Estimates for ideal, clean interfaces

ML-predicted r2SCAN+rVV10 run on cubic MnSe(100)/tetragonal Sr2TiO4(001) finished: work of separation = 1.27 J/m²
ML-predicted r2SCAN+rVV10 run on R-3m Bi4Se3(0001) on P63mc MoN(11-20) finished: work of separation = 1.74 J/m²